Neural-network predictions for materials that may not exist (not simulated directly):

K4GdHfAlO7 (Pnma), Mg on Gd's site, in the growth that favours it most | ML-r²SCAN with HSE06 band edges (remark: further charges may be stable) | defect formation energy at mid-gap 0.2 eV
Cs<sub>2</sub>RbScI<sub>6</sub> (No. 225) | ML-r²SCAN+rVV10 | estimated bandgap energy 2.9 eV
amorphous Si51Y49 oxynitride with 37% N | ML-r²SCAN+rVV10 (remark: a learned potential made the glass) | Young's modulus (Y) 121 GPa
ZnF2 (P42/mnm), interstitial H | ML-DFT-HSE06 (remark: further charges may be stable) | transition level ε(0/+) measured from the VBM 5.4 eV